Values estimated by a neural network for materials that may not exist (not calculations):

LiGeSeS (P-1, no. 2), evaluated at temperature T = 300 K
functional: ML-r2SCAN
κ_lat without phonon-isotope scattering: 2.31 W m⁻¹ K⁻¹

Fm-3m Au(110) on P-31m BaSb2O6(10-11)
functional: ML-r2SCAN+rVV10 with HSE06 band edges
remark: this method failed a lab check
Schottky barrier height for electrons: 1.59 eV

amorphous SiO2/HfO2 with an oxide layer of 50% Dy and 50% B
functional: ML-r2SCAN
remark: a learned potential made the glass; this method failed a lab check; the HfO2 is largely crystalline
change in threshold voltage: -0.261 V

MgSe/InAsP (50% P), (001) orientation, at the in-plane lattice constant of InP
functional: ML-HSE06 + spin-orbit coupling
remark: this method failed a lab check
conduction band step from the first layer to the second layer: -1.00 eV